{"formula": "cubic PbTe(111) on a trigonal SiO2(10-10) substrate", "xc": "ML-r²SCAN+rVV10", "smallest cross-interface atomic separation [Å]": 2.25}
{"formula": "orthorhombic Y5Si2Zr2", "sg": "No. 64", "xc": "ML-r²SCAN+rVV10", "second-order elastic constant C44 [GPa]": 41.5}
{"formula": "tetragonal Zn4Pd", "sg": "No. 87", "xc": "ML-r²SCAN", "density of states at the Fermi level [per eV per atom]": 0.217}
{"formula": "hexagonal FeZr2Hf6", "sg": "No. 189", "xc": "ML-r²SCAN", "imaginary part of the relative permittivity at 633 nm": 22.3}
{"formula": "tetragonal In5Y2Ca", "sg": "No. 139", "xc": "ML-r²SCAN", "inverse volume compressibility [GPa]": 54}
{"formula": "monoclinic InAs3P6", "sg": "No. 11", "xc": "ML-r²SCAN+rVV10", "second-order elastic constant C44 [GPa]": 25.9}
{"formula": "triclinic WNb11RhBi3O36", "sg": "No. 1", "xc": "ML-r²SCAN shifted to the HSE06 gap", "birefringence Δn at long wavelengths": 0.067}
{"formula": "tetragonal lithium indium selenide", "sg": "No. 122", "xc": "ML-r²SCAN+rVV10", "vibrational Helmholtz free energy at 1000 K [meV/atom]": -406}